Machine-learning estimates, not calculations

formula  space group  case  theory  remark  result
ZnTe  F-43m, #216  Mg-for-Zn substitution neighboring a vanadium interstitial  ML-predicted DFT-HSE06  shallow levels aren't counted  ε(1+/0) − E<sub>v</sub> 1.8 eV
monoclinic Ga<sub>2</sub>O<sub>3</sub>  -  Ti–N defect pair (Ti<sub>Ga</sub>–N<sub>i</sub>)  ML-estimated DFT-HSE06  -  complex binding energy for (Ti<sub>Ga</sub>–N<sub>i</sub>)<sup>•••</sup> formed from Ti<sub>Ga</sub><sup>•</sup> + N<sub>i</sub><sup>••</sup> (energy cost of separating the pair) -1 eV
SrTiO3  I4/mcm  F migration by the interstitial mechanism, tetragonal, charge -1  ML-DFT-r2SCAN  -  migration barrier 1.08 eV
4H-SiC  P6<sub>3</sub>mc, #186  interstitial vanadium diffusion, q=0  surrogate DFT-r2SCAN  -  migration barrier 2.81 eV
alpha-quartz SiO2  P3221  Zr on Si's site next to interstitial Cr  ML-DFT-HSE06  shallow levels aren't counted  acceptor ionization energy (0/1-) 6.92 eV
diamond cubic Si  -  Be–N defect pair (Be<sub>i</sub>–N<sub>i</sub>)  ML-estimated DFT-HSE06  shallow levels aren't counted  ε(1+/1-) − E<sub>v</sub> 1.03 eV
2H-AlN  -  Ag–Nb defect pair (AgAl–NbAl)  ML-estimated DFT-HSE06  -  complex binding energy for (Ag<sub>Al</sub>–Nb<sub>Al</sub>)<sup>•</sup> formed from Ag<sub>Al</sub>′ + Nb<sub>Al</sub><sup>••</sup> (energy cost of separating the pair) 1.29 eV
zinc-blende GaSb  -  Ga–C defect pair (Ga<sub>Sb</sub>–C<sub>i</sub>)  surrogate DFT-HSE06  shallow levels aren't counted  ε(0/2-) − E<sub>v</sub> 0.63 eV